Formula & Symmetry & System & Theory & Remark & Result \\
\hline
La1 O11 Po1 S3 Y1 & P2_1/c & temperature: 300 & ML-r2SCAN & - & Tr(κ_L)/3 of the isotopically pure material at room temperature (BTE, r2SCAN functional) 1.29 W/(m K) \\
amorphous Si67Mg27La6 oxynitride with 15% N & - & - & ML-r2SCAN with HSE06's shift & a learned potential made the glass; this method failed a lab check & estimated Tauc band gap 5.90 eV \\
Ag(001)/FeB-type ZrSi(111) interface & - & - & ML-r2SCAN+rVV10 & this method failed a lab check & separation work 2.11 J m-2 \\
BL TiTeS & - & - & ML-r2SCAN+rVV10 & this method failed a lab check & work of adhesion (W_ad) 0.319 J m-2 \\